Estimated by a model fitted to DFT

| formula | theory | remark | work of separation [J m⁻²] |
|---|---|---|---|
| Mo2N(100) deposited on Cu3Al(001) | ML-estimated r²SCAN+rVV10 | - | 2.91 |
| Cmcm VB(001) on I41/amd NbBO4(100) | ML-estimated r²SCAN+rVV10 | this method failed a lab check: work of separation | 2.22 |
| YGa2(10-11) deposited on SmSI(0001) | ML-estimated r²SCAN+rVV10 | this method failed a lab check: work of separation | 0.47 |
| SrPd5(0001) deposited on NaCl(100) | ML-estimated r²SCAN+rVV10 | this method failed a lab check: work of separation | 0.62 |
| P4/mmm K2PtCl4(001) on Pm-3m RbCaF3(100) | ML-estimated r²SCAN+rVV10 | - | 0.46 |
| Ru2B3(10-12) deposited on IrGe(011) | ML-estimated r²SCAN+rVV10 | - | 3.42 |
| Hf(10-10) deposited on RbLaO2(0001) | ML-estimated r²SCAN+rVV10 | this method failed a lab check: work of separation | 0.3 |
| Cr3C(010) deposited on Pt2Ge3(001) | ML-estimated r²SCAN+rVV10 | - | 3.99 |
| Immm V3B4(001) on P42/mnm Ti2N(110) | ML-estimated r²SCAN+rVV10 | - | 5.22 |
| MoSi2(001) deposited on YB2(11-20) | ML-estimated r²SCAN+rVV10 | - | 2.92 |
| P63/mcm Hf5Si3(10-10) on Pm-3m TiIr3(110) | ML-estimated r²SCAN+rVV10 | - | 6.02 |
| WSi2(101) deposited on Pd3S(111) | ML-estimated r²SCAN+rVV10 | - | 3.52 |